Within ML-DFT-r2SCAN, LaAlMn2O8(0 1 0) surface (#2) (from the bulk band edges) is found to have an electron affinity of 5.2 eV.
Within ML-DFT-HSE06, a (0 0 1)-oriented surface of SrBiO(AlO3) (#62) (from the bulk band edges) is found to have an electron affinity of 1.7 eV.
In2WO6(1 1 0) surface (#13) (from the bulk band edges) was studied in ML-DFT-HSE06, where its electron affinity equals 4.3 eV.
Within ML-DFT-HSE06, SrSeO4(0 0 1) surface (#88) (from the bulk band edges) is found to have an electron affinity of 2.8 eV.
Within ML-DFT-r2SCAN, RaB2S4(0 1 0) surface (#9) (from the bulk band edges) is found to have an electron affinity of 2.7 eV.
ordered Sn0.5Si0.5O2(1 1 0) surface (#65) (from the bulk band edges) was studied in ML-DFT-HSE06, where its electron affinity equals 5.4 eV.
Within ML-r2SCAN+rVV10, LiGaBr4(0 1 0) surface (#14) (from the bulk band edges) is found to have an electron affinity of 3.5 eV.
CdSiO3(1 0 0) surface (#221) (from the bulk band edges) was studied in ML-DFT-r2SCAN, where its electron affinity equals 3.7 eV.
Within ML-r2SCAN+rVV10, Cu2BePbO4(1 0 1) surface (#121) (from the bulk band edges) is found to have an electron affinity of 4.5 eV.
Within ML-DFT-r2SCAN, La3BaAlS7(11-20) surface (#173) (from the bulk band edges) is found to have an electron affinity of 1.8 eV.
Within ML-DFT-r2SCAN, BaMnSe3(0 0 1) surface (#15) (from the bulk band edges) is found to have an electron affinity of 4.7 eV.
Within ML-r2SCAN+rVV10, Sc2ZnSnTe4(0 0 1) surface (#82) (from the bulk band edges) is found to have an electron affinity of 4.2 eV.
The (0001) surface of LaAl3C3 (P63/mmc) (from the bulk band edges) was studied in ML-DFT-HSE06, where its electron affinity equals 1.4 eV.
The (010) surface of C7H4N4O3Zn (P21/c) (from the bulk band edges) was studied in ML-DFT-HSE06, where its electron affinity equals 3.0 eV.
KSn2Cl5(0 0 1) surface (#140) (from the bulk band edges) was studied in ML-r2SCAN+rVV10, where its electron affinity equals 2.6 eV.
The (101) surface of Ra2MgZnC2O6F4 (Pm) (from the bulk band edges) was studied in ML-DFT-HSE06, where its electron affinity equals 0.6 eV.
Within ML-DFT-r2SCAN, Sr2NI(10-11) surface (#166) (from the bulk band edges) is found to have an electron affinity of 1.7 eV.
BaSnF4(0 0 1) surface (#129) (from the bulk band edges) was studied in ML-r2SCAN+rVV10, where its electron affinity equals 2.1 eV.
Within ML-DFT-HSE06, LiLaSe2(10-14) surface (#166) (from the bulk band edges) is found to have an electron affinity of 2.9 eV.
Within ML-DFT-HSE06, Ra3Ga4O9(1 1 0) surface (#35) (from the bulk band edges) is found to have an electron affinity of 1.6 eV.
Within ML-DFT-r2SCAN, Hf3Bi2SN9Cl7(0 0 1) surface (#10) (from the bulk band edges) is found to have an electron affinity of 4.8 eV.
Within ML-DFT-HSE06, the (10-11) surface of MgZnCdSe3 (R-3c) (from the bulk band edges) is found to have an electron affinity of 4.4 eV.
Within ML-DFT-r2SCAN, Ra4AgAuO6(1 3 1) surface (#63) (from the bulk band edges) is found to have an electron affinity of 1.2 eV.
Within ML-DFT-HSE06, the (12-2) surface of Be4Ge4SbAsP6 (P21/m) (from the bulk band edges) is found to have an electron affinity of 4.2 eV.
BaNi2F6(11-20) surface (#162) (from the bulk band edges) was studied in ML-DFT-r2SCAN, where its electron affinity equals 2.5 eV.
The (02-21) surface of Bi2ZnPdO6 (R3) (from the bulk band edges) was studied in ML-DFT-HSE06, where its electron affinity equals 4.2 eV.
Sr3Sc4O9(1 0 0) surface (#2) (from the bulk band edges) was studied in ML-DFT-r2SCAN, where its electron affinity equals 0.5 eV.
Within ML-DFT-HSE06, the (011) surface of KBaPS4 (Pnma) (from the bulk band edges) is found to have an electron affinity of 2.0 eV.
Pb2YBiO6(1 1 0) surface (#225) (from the bulk band edges) was studied in ML-DFT-r2SCAN, where its electron affinity equals 3.9 eV.
Within ML-DFT-HSE06, the (11-1) surface of Li2GeTe3 (Cc) (from the bulk band edges) is found to have an electron affinity of 4.2 eV.
Within ML-DFT-HSE06, La3AlTe6(1 1 0) surface (#36) (from the bulk band edges) is found to have an electron affinity of 3.6 eV.
The (010) surface of Ca2HfSe4 (Cmmm) (from the bulk band edges) was studied in ML-DFT-HSE06, where its electron affinity equals 4.1 eV.